# A fitted model's guesses for known or invented materials (not calculations)

[ML-r2SCAN+rVV10] NiAl(110) on BiOCl(001) (matlockite structure) (remark: this method failed a lab check): ideal work of separation (W_sep) = 0.31 J m-2
[ML-r2SCAN+rVV10] Cu2SeS (space group P-4m2): enthalpy of formation = -0.22 eV per atom
[ML-r2SCAN+rVV10 with HSE06 band edges] Cmc21 K2Se3(100) on F-43m CuCl(110): valence band discontinuity ΔE_v (positive if higher in the film) = -0.22 eV
[ML-r2SCAN+rVV10] amorphous Y55Ge45 oxide (remark: a learned potential made the glass): Young's modulus = 98 GPa
[ML-r2SCAN+rVV10 with HSE06 band edges] ZrTe₂–ML SnS interface (remark: this method failed a lab check): electron Schottky barrier = 1.76 eV
[ML-HSE06+D3] Mg₂Cd₂SSe₃ (space group C2): enthalpy of formation = -1.08 eV per atom
[an ML model of a dielectric-dependent hybrid+SOC] CaZrₓGe₁₋ₓO₃ (x = 0.5)/PbTiO₃ heterostructure on a (001) Ca₀.₅Pb₀.₅Zr₀.₅Ge₀.₅O₃ substrate (remark: this method failed a lab check): conduction band discontinuity ΔE_c (positive if higher in the second layer) = -2.48 eV
[ML-r2SCAN+rVV10] TlRb₂As (space group P6₃): valence-band hole effective mass = 2.32 mₑ
[ML-r2SCAN+U] NbCoP₂O₇ (space group C2): valence-band hole effective mass = 8.9 mₑ
[ML-r2SCAN+rVV10] TiN(100)–ML GaS interface: W_ad (unrelaxed) = 0.70 J m-2
[ML-r2SCAN+rVV10] amorphous In46W36As18 oxide (remark: a learned potential made the glass): Young's modulus = 61 GPa
[ML-r²SCAN] Ge₅Ir₂O₁₂ (space group C2/m), (101̄) surface: meta-GGA (r2SCAN) adsorption energy for *H = -0.70 eV